formula; symmetry; method; bulk modulus K [GPa]
Tb2HgTe4; Pca2_1, #29; ML-r2SCAN; 41